Machine-learning estimates, not calculations

K2PtS2(011) covered by Gd2BiO2(103) by surrogate r2SCAN+rVV10 (remark: this method failed a lab check: work of separation) → work of separation 0.7 J/m²
Pnnm NiSb2(101) on P63/mmc Zn(0001) by surrogate r2SCAN+rVV10 → work of separation 1.1 J/m²
strontium chloride (111) covered by ZrRu(100) by surrogate r2SCAN+rVV10 (remark: this method failed a lab check: work of separation) → work of separation 0.9 J/m²
titanium diantimonide (101) covered by Pd7Se2(10-1) by surrogate r2SCAN+rVV10 → work of separation 2.6 J/m²
rhombohedral gallium oxide (0001) covered by SrSn(010) by surrogate r2SCAN+rVV10 (remark: this method failed a lab check: work of separation) → work of separation 1.9 J/m²
Ca3VN3(010) covered by nickel monosilicide (001) by surrogate r2SCAN+rVV10 (remark: this method failed a lab check: work of separation) → work of separation 1.9 J/m²
Zr3GeO8(001) covered by scandium tantalate (010) by surrogate r2SCAN+rVV10 → work of separation 2.7 J/m²
ScAuSn(100) covered by magnesium oxide (100) by surrogate r2SCAN+rVV10 → work of separation 0.6 J/m²
tetragonal molybdenum dioxide (101) covered by Ni3Ge(111) by surrogate r2SCAN+rVV10 → work of separation 2 J/m²
yttrium platinum antimonide (110) covered by tantalum diboride (10-12) by surrogate r2SCAN+rVV10 (remark: this method failed a lab check: work of separation) → work of separation 3 J/m²
barium fluoride (110) covered by TiRe(100) by surrogate r2SCAN+rVV10 (remark: this method failed a lab check: work of separation) → work of separation 0.9 J/m²
V3Sn(100) covered by molybdenum diphosphide (010) by surrogate r2SCAN+rVV10 → work of separation 3.1 J/m²